Approximate values: calculated results with some random noise added.

We consider Ga in place of Ge or Si at the interface of Si0.5Ge0.5 on Si(110) (0.6×10¹⁴ per cm²) (remark: the alloy is an ordered stand-in), for which the approximate DFT (r2SCAN) segregation energy (from the interior of Si0.5Ge0.5) is about 0.1 eV.
With the approximate DFT (r2SCAN) functional, the segregation energy (from the interior of Si) for Si0.5Ge0.5 on (110) Si with Sb substitution for either Ge or Si at the interface (2D concentration of 1.19×10¹⁴ atoms per cm²) (remark: the alloy is an ordered stand-in) works out to about 0.01 eV.
Approximate hybrid DFT (HSE06) segregation energy (from the interior of In0.5Al0.5As) for N in place of As or P at the interface of In0.5Al0.5As on InP(001) (1.43×10¹⁴ per cm²): about 0.26 eV.
For the segregation energy (from the interior of Si) of interfacial O_i in Si0.75Ge0.25/Si(110) (2D concentration of 0.6×10¹⁴ atoms per cm²) (remark: the alloy is an ordered stand-in), approximate DFT (r2SCAN) yields about -0.09 eV.
When interfacial Na_i in Si0.5Ge0.5/Ge(001) (2D concentration of 0.78×10¹⁴ atoms per cm²) (remark: the alloy is an ordered stand-in) is treated with approximate DFT (r2SCAN), the segregation energy (from the interior of Ge) is about -0.05 eV.
When aluminum occupying the gallium site at the boundary between the InAs layer and the underlying GaSb(001) (2D concentration of 1.33×10¹⁴ atoms per cm²) is treated with approximate DFT (r2SCAN), the segregation energy (from the interior of GaSb) is 0.00 eV.
